According to ML-r2SCAN meta-GGA, Sc3Ga5O12 in Ia-3d has a shear modulus of 85 GPa.
At the ML-r2SCAN+U level, Cr₂Li₂SiO₅ in Cmc2₁ shows a shear modulus of 53 GPa.
At the ML-r2SCAN+U level, NiMoO3 in P21/m shows a shear modulus of 71 GPa.
According to ML-r2SCAN meta-GGA, AlZnAu₄Sc₂ in P2/m has a shear modulus of 28 GPa.
At the ML-r2SCAN meta-GGA level, ZnHfZr₂N in P4/mmm shows a shear modulus of 82 GPa.
According to ML-r2SCAN+U, SnV₂Tl₂CO₈ in Pna2₁ has a shear modulus of 22 GPa.
At the ML-r2SCAN meta-GGA level, Fe₂AgKS₄ in I-4 shows a shear modulus of 14 GPa.
At the ML-r2SCAN meta-GGA level, Pd₅Ir₅FeMnMg₄ in Imma shows a shear modulus of 77 GPa.
At the ML-r2SCAN meta-GGA level, Tm4Co2Cd3 in P2/m shows a shear modulus of 32 GPa.
According to ML-r2SCAN meta-GGA, La2HoMgBi4Pd19 in P1 has a shear modulus of 31 GPa.
At the ML-r2SCAN+rVV10 level, Ga₁₆In₁₅AuSb₃₂ in I-4m2 shows a shear modulus of 24 GPa.
At the ML-r2SCAN meta-GGA level, RuCu₂Y₁₅O₁₇ in P2₁ shows a shear modulus of 64 GPa.